About these data: all values are estimated by a machine-learned model of the named method and are neither calculated nor measured. Some random noise has been added.

Modelling the C-Pd pair (C<sub>Si</sub>–Pd<sub>Si</sub>) in diamond cubic elemental silicon (Fd-3m) with estimated HSE, one finds that the binding energy of the complex for neutral pair from neutral constituents (positive means attraction) is about 0.6 eV.
The estimated HSE functional places the sequential binding energy (energy with which the preformed neutral cluster holds one further neutral interstitial) for a single Zr interstitial added to the dopant-decorated vacancy N4V in diamond-cubic Ge (Fd-3m) at about 3.04 eV.
Entry for an interstitial Zn atom bound to a vacancy decorated with one Bi on adjacent substitutional sites in diamond cubic Si (Fd-3m): estimated HSE interstitial detachment energy (cost of moving the added interstitial far from the cluster, all species neutral) = 4.18 eV.
With exchange and correlation described by estimated HSE, the binding energy (positive if they attract) (between neutral defects) for a Be–Nb defect pair (Be_Ge–Nb_i) in zinc-blende Si0.5Ge0.5 (ordered alloy) is about 1.9 eV.
The table lists the estimated HSE capture energy (drop in energy on adding one neutral interstitial to the neutral cluster) for the Au interstitial added to the vacancy-dopant cluster Be4V in diamond-cubic germanium as 4.3 eV.
When the complex formed when one Na atom in an interstitial position joins a vacancy whose nearest neighbours include one As in Si is treated with estimated HSE, the interstitial trapping energy (energy before capture minus energy after, neutral charge states throughout) is 2.4 eV.
The entry for As on Si's site next to interstitial Cl in diamond cubic Si (Fd-3m) records the estimated HSE complex binding energy for neutral defects (isolated defects minus complex) as 0.7 eV.
Estimated HSE E_b for neutral pair from neutral constituents (positive means attraction) for In on Si's site next to interstitial Ta in diamond cubic Si (Fd-3m): 1.7 eV.
Note on the ruthenium–iron complex (Ru(Si)–Fe(Si)) in diamond cubic Si: binding energy (neutral defects, positive = bound) with estimated HSE is 0.9 eV.
Method: estimated HSE; property: Eb for neutral pair from neutral constituents (positive = bound); structure: interstitial Au next to interstitial O in diamond-cubic Ge (Fd-3m); value: about 0.7 eV.
If you need the interstitial binding energy (relative to the existing neutral cluster and a distant neutral interstitial, positive if bound) for the defect in diamond-cubic germanium made by adding vanadium at an interstitial site to a complex of one vacancy and one Sb on adjoining lattice sites, estimated HSE gives about 3.02 eV.
